Learned estimates of DFT results for known or invented materials.

* tetragonal V₂UY₃Se₇ in I4cm, No. 108: ML-r2SCAN phonon free energy at 50 K 26 meV atom⁻¹